Estimated by a model fitted to DFT

compound  method  remark  work of separation [J/m²]
trigonal dititanium oxide (0001) on an orthorhombic AgCu$_2$PS$_4$(110) substrate  ML-r²SCAN+rVV10  this method failed a lab check: work of separation  3.22
cubic strontium fluoride (111) on a tetragonal digallium pentatelluride (100) substrate  ML-r²SCAN+rVV10  -  0.21
tetragonal niobium arsenide (001) on an orthorhombic red lead (100) substrate  ML-r²SCAN+rVV10  this method failed a lab check: work of separation  3.69
orthorhombic LaRh(010) on a rhombohedral bismuth(0001) substrate  ML-r²SCAN+rVV10  -  1.45
orthorhombic palladium monogermanide (011) on a hexagonal hafnium(0001) substrate  ML-r²SCAN+rVV10  -  3.38
cubic YMg(110) on a cubic rubidium chloride (110) substrate  ML-r²SCAN+rVV10  this method failed a lab check: work of separation  0.45
orthorhombic LaRh(001) on a trigonal zirconium ditelluride (0001) substrate  ML-r²SCAN+rVV10  -  1.31
film of cadmium(0001) on strontium hafnate (001)  ML-r²SCAN+rVV10  this method failed a lab check: a work of adhesion's change between two substrates  0.66
I4/mmm MoSi2(001) on I4/mmm NbPd3(112)  ML-r²SCAN+rVV10  -  3.87
P-6m2 TaN(10-10) on Pmmn CuTe(001)  ML-r²SCAN+rVV10  -  0.37
Mg(0001) on In2O3(0001) (corundum structure)  ML-r²SCAN+rVV10  this method failed a lab check: a work of adhesion's change between two substrates  2.1
rhombohedral trinickel diselenide (01$\bar{1}$2) on a cubic CsHgF$_3$(100) substrate  ML-r²SCAN+rVV10  this method failed a lab check: work of separation  0.63